Formula & Space group & System & Functional & Remark & Result \\
\hline
Cu$_2$Pa$_4$O$_{11}$ & C2/c & N$_\text{O}$ center & an ML model of the study of a defect (r2SCAN, against HSE06's band edges) & further charges may be stable & defect's formation energy in mid-gap, under the growth that favours it 3.04 eV \\
P-3m1 SrZn2As2(0001) on F-43m BN(110) & - & - & ML-r2SCAN+rVV10 with HSE06 band edges & - & valence offset (film less substrate) 3.31 eV \\
Y$_9$Co$_2$Sb$_3$ & P$\bar{3}$m1 & - & ML-r²SCAN & - & bulk modulus 60 GPa \\
AlAs0.0625Sb0.9375/ZnSe on In0.4375Ga0.5625As(110) & - & - & ML-HSE06+SOC & this method failed a lab check & hole barrier from the first layer into the second 1.49 eV \\
ordered Mg$_{0.4}$Hg$_{0.2}$Zn$_{0.4}$S & I$\bar{4}$m2 & - & ML-r2SCANh & without LO-TO splitting & highest zone-center phonon frequency 395 cm⁻¹ \\
Ni$_2$SiO$_5$ & C2/m & - & ML-r2SCAN+U, with HSE06's ε∞ & - & static dielectric constant 8.2 \\
Li$_2$Sn$_2$O$_3$ & P2$_1$/c & (100) surface & ML-r2SCAN+rVV10 & - & ionization potential 4.83 eV \\
Pt(001)/B-terminated MgB$_2$(10$\bar{1}$4) stack & - & - & ML-r2SCAN+rVV10 & this method failed a lab check & work of separation 4.01 J/m² \\